- TiC/BP(001) metal-semiconductor junction: ML-r2SCAN meta-GGA areal energy density of the interface 1.1 J/m²
- YTaO4 in P2/c, Ga on Ta's site: an ML model of the study of a defect (r²SCAN, against HSE06's band edges, with one trapped carrier's self-interaction removed) (remark: further charges may be stable) defect formation energy at mid-gap under the most favorable growth conditions 0.5 eV
- bcc Mo(100)/orthorhombic AlInN2(110) [wurtzite (10-10)] stack: ML-r²SCAN+rVV10 with HSE06 band edges (remark: this method failed a lab check) Schottky barrier Φ_n 0.2 eV
- PrVO4 in Pnma: ML-HSE06 hybrid DFT (remark: 4f levels left out) predicted band gap 5.0 eV
- CsRhReIr4Sn2 in P4/mmm, (112) surface: ML-r2SCAN meta-GGA WF 3.7 eV
- monolayer PtSe2 on Ag(111): ML-r²SCAN+rVV10 with HSE06 band edges (remark: this method failed a lab check) Schottky barrier Φ_n 0.7 eV
- FrAg23Ni7InF48 in P-1: ML-r²SCAN+U shear modulus 14 GPa
- argyrodite (Ag8GeS6), Fe at the Ge position, at the defect's most favorable μ limit: ML-r²SCAN with HSE06 band edges (remark: further charges may be stable) midgap formation energy 0.6 eV
- CuPd(110)/HfO2(001) (tetragonal zirconia type) interface: ML-r²SCAN+rVV10 (remark: this method failed a lab check) interfacial cleavage energy 1.2 J/m²
- cubic BN, B-on-N antisite defect: an ML model of the study of a defect (r²SCAN, against HSE06's band edges, with one trapped carrier's self-interaction removed) (remark: further charges may be stable) defect formation energy at mid-gap under the most favorable growth conditions 5.5 eV
- Ti8As5 in Pm: ML-HSE06 hybrid DFT predicted band gap 0.0 eV
- glassy Si0.62Al0.3Y0.08OxNy (N/(N+O) = 0.37): an ML model of a learned potential density ρ 3.0 g/cm³